Calculated results with some random noise added

| crystal | symmetry | case | functional | remark | result |
|---|---|---|---|---|---|
| wurtzite GaN | P63mc | Be_Ga-Mn_Ga pair | approximate HSE06 | - | binding energy (positive if they attract) (Be_Ga(-1) + Mn_Ga(0) → Be_Ga–Mn_Ga(-1)) 0.13 eV |
| wurtzite AlN | - | B_Al-Mg_Al pair | approximate HSE06 | - | association energy for B_Al(0) + Mg_Al(0) → B_Al–Mg_Al(0) 0.97 eV |
| 4H-SiC | - | B_C substitution next to Ga in place of one Si atom | approximate HSE06 | - | binding energy of the complex formed via B_C(0) + Ga_Si(-1) → B_C–Ga_Si(-1) 0.32 eV |
| theta-Al2O3 | - | H_i defect and substitutional Ga on the Al site side by side | approximate HSE06 | - | association energy for Ga_Al(0) + H_i(-1) → Ga_Al–H_i(-1) 0.22 eV |
| HfZrO4 | Pc | complex of an Al_Hf substitution and substitutional Y on the Hf sublattice, an ordered alloy | approximate HSE06 | the host may rearrange around Al_Hf–Y_Hf(0) | binding energy (positive if they attract) (between neutral defects) 1.86 eV |
| β-Ga2O3 | - | one Zr atom in place of a host Ga atom next to Sn on the Ga sublattice | approximate HSE06 | - | energy lowering upon pairing, Sn_Ga(+1) + Zr_Ga(+1) → Sn_Ga–Zr_Ga(+2) -0.81 eV |
| InGaZnO4 | P2/m | vacant In site and an empty O lattice site side by side, an ordered alloy | approximate HSE06 | - | fixed-charge binding energy for v_In(-3) + v_O(+2) → v_In–v_O(-1) 2.3 eV |
| monoclinic HfO2 | - | V_O defect immediately neighbouring substitutional Ba on the Hf site | approximate HSE06 | - | defect-pair binding energy for Ba_Hf(-2) + v_O(-1) → Ba_Hf–v_O(-3) 0.7 eV |